Estimates, from a fitted model

compound | ML-estimated linear thermal expansion coefficient [10⁻⁶/K]
MgCu0.95Sb0.9As0.1 is 17.3
Mo-W compound Mo0.99W0.01 is 5.1
ClMn2O7ScTe is 9.0
Fe-Nb-Pt-Cr compound FeNbPtCr is 9.6
Ni0.09Co0.91Cr2O4 (nickel cobalt chromium oxide) (space group Fd-3m) is 7.5
ZrGa13 is 19.4
Ca3Ga3PS10 is 12.1
AgC2O3N2H3 is 26.0
MnV2O7 (manganese vanadium oxide) (space group P-1) is 6.5
Ca0.0775Zn0.2325Sr0.38Ba0.31F2 is 17.9
Ba2CO6Se2 is 19.7
YbNi2P2 (ytterbium nickel phosphide) is 13.5
La2BaNiO5 (lanthanum barium nickel oxide) is 12.8
Cu0.43Fe0.57Cr2O4 (copper iron chromium oxide) is 7.2
Mg2NiF6 is 12.4
C4Fe6NiSi is 10.4
P0.94Si0.06 is 11.5
InCuHg2S4 (indium copper mercury sulfide) (space group F-43m) is 6.4
FeOSb (space group F-43m) is 12.3
Co-Cs compound CoCs is 32.3
I3O9Sm is 22.3
Er2Mo4O11 (space group C2/c) is 7.5
Cu2Re2O7 is 12.5
BCoF5 is 19.4